Surrogate-model predictions

| Compound | Space group | Case | Functional | Remark | Result |
|---|---|---|---|---|---|
| zinc-blende GaAs | - | complex of the In-on-Ga substitution and C occupying one Ga site at nearest-neighbour separation | ML-predicted HSE06 | shallow levels aren't counted | energy of the +1/-1 transition below the conduction band bottom 0.09 eV |
| polar orthorhombic HfO2 | - | Nb at a site normally held by Hf paired with Ta on the Hf sublattice at nearest-neighbour distance | ML-estimated HSE06 | - | stabilization energy of the pair in Nb_Hf(+1) + Ta_Hf(+1) → Nb_Hf–Ta_Hf(+2) 0.04 eV |
| zinc-blende ZnTe | - | Fe on interstitial sites in charge state +1 | ML-predicted r2SCAN | - | energy barrier for diffusion (excluding formation) 0.4 eV |
| Hf0.5Zr0.5O2 in hafnia's polar orthorhombic form, with Hf and Zr in alternate (001) planes | - | S occupying one O site as a nearest neighbour of the Ti_Zr substitutional defect | ML-predicted HSE06 | - | complex binding energy, S_O(0) + Ti_Zr(0) → S_O–Ti_Zr(0) 0.69 eV |
| SiC | P63mc | Sr migration by the vacancy mechanism, 4H, on C's site, paired with a vacancy of C, charge +2 | surrogate HSE06 | - | kinetic barrier to long-range diffusion 4.8 eV |
| monoclinic ZrO2 | P21/c | Ta on Zr's site next to Ta on Zr's site | ML-HSE06 | shallow levels aren't counted | thermodynamic charge transition level (+2/+1) from the valence band 4.35 eV |
| diamond (C) | - | Cl replacing a C atom next to a C interstitial | estimated HSE06 | - | binding energy with pair and constituents neutral 6.18 eV |
| α-Al2O3 | - | nearest-neighbor pair of Se on the O site and a N atom occupying an O site | surrogate HSE06 | - | binding energy (Fermi level at mid-gap) 0.05 eV |
| zircon-type HfSiO4 | - | Zr_Hf-V_O complex | ML-HSE06 | - | binding energy (positive if they attract) (Fermi level at the conduction band's bottom) -0.19 eV |
| bulk hexagonal BN | - | Lu on B's site next to W on B's site | estimated HSE06 | shallow levels aren't counted | thermodynamic +2/+1 level above the valence band 1.76 eV |
| α-quartz SiO2 | - | Y_Si-Zr_Si complex | ML-HSE06 | - | fixed-charge binding energy for Y_Si(+1) + Zr_Si(0) → Y_Si–Zr_Si(+1) 0.74 eV |
| GaN | - | Mo on Ga moving with a neighbouring V_Ga [0], wurtzite | ML-estimated r2SCAN | - | diffusion barrier 2.82 eV |
| β-trisilicon tetranitride | - | O dopant on a N site complexed with interstitial vanadium | ML-hybrid DFT (HSE06) | - | binding energy of the complex (positive if bound) for O_N^{•} + vanadium_i^{••} ⇌ (O_N–vanadium_i)^{•••} -1.59 eV |
| MgO | Fm-3m | sulfur migration by the interstitial mechanism, rock-salt, charge -2 | estimated HSE06 | - | migration barrier 1.81 eV |
| zinc-blende AlAs | - | Ga_Al-Cl_i pair | ML-HSE06 | shallow levels aren't counted | ε(+1/-1) − E_V 1.23 eV |
| zinc-blende GaSb | - | Se_Sb-Te_Sb complex | ML-predicted HSE06 | - | binding energy for all-neutral constituents 0.05 eV |
| hexagonal La2O3 | - | one Mn atom in place of a host La atom and F substituting for O on neighbouring sites | ML-HSE06 | - | neutral-state association energy 2.9 eV |
| Ga2O3 | - | Au on interstitial sites in charge state +2, β-phase | estimated HSE06 | - | migration barrier 0.7 eV |
| bixbyite In2O3 | - | extra, interstitial O atom beside F in place of one O atom | surrogate HSE06 | - | binding energy (positive if they attract) (F_O(+1) + O_i(0) → F_O–O_i(+1)) 0.21 eV |
| zinc-blende SiGe | - | Sb on Si's site next to interstitial H, an ordered alloy | ML-estimated HSE06 | shallow levels aren't counted | ε(+2/0) referenced to the valence band edge 0.06 eV |
| tetragonal SrTiO3 | - | complex of a Ge_Sr substitution and a vacant Ti site | surrogate HSE06 | - | complex binding energy with E_F at the conduction band's bottom 0.23 eV |
| c-Si | - | S_Si-Ni_i pair | ML-estimated HSE06 | shallow levels aren't counted | position of the +2/+1 level above the VBM 0.39 eV |
| zinc-blende ZnS | - | Li at a site normally held by Zn as a nearest neighbour of Ag at a site normally held by Zn | ML-predicted HSE06 | shallow levels aren't counted | (0/-1) level measured from the valence band maximum 0.37 eV |
| argutite (GeO2) | - | Y at a site normally held by Ge adjacent to Cu at a site normally held by Ge | ML-estimated HSE06 | shallow levels aren't counted | +1/0 thermodynamic level (from VBM) 0.28 eV |
| bixbyite Y2O3 | - | interstitial Fe next to interstitial Li | ML-predicted HSE06 | - | equilibrium binding energy at mid-gap -0.23 eV |
| zinc-blende GaP | - | 0 state of W_Ga with a neighbouring V_Ga | ML-estimated HSE06 | - | hopping barrier for long-range diffusion 2.49 eV |
| wurtzite AlN | P63mc | one Al atom in an interstitial position directly beside Li occupying one Al site | ML-HSE06 | - | binding energy (positive if they attract) (Fermi level at the valence band's top) 2.56 eV |
| bulk 2H-WS2 | - | one Sn atom in place of a host W atom and O at a site normally held by S on neighbouring sites | estimated HSE06 | - | charge-conserving binding energy for O_S(0) + Sn_W(-1) → O_S–Sn_W(-1) 0.28 eV |
| germanium | - | interstitial Mn atom with one Be atom in place of a host Ge atom as its nearest neighbour | ML-predicted HSE06 | - | binding energy (positive if they attract) (Fermi level at the conduction band's bottom) 0.84 eV |
| sinoite (Si2N2O) | - | Li on Si's site next to P on Si's site | ML-predicted HSE06 | shallow levels aren't counted | E(+1/0) − E_VBM 0.69 eV |
| YF3 | Pnma | Br on interstitial sites in the -1 charge state, orthorhombic | ML-estimated r2SCAN | - | migration barrier 0.88 eV |
| ZnSe | - | Ga in interstitial configuration, q = +3, zinc-blende | estimated HSE06 | - | kinetic barrier to long-range diffusion 1.23 eV |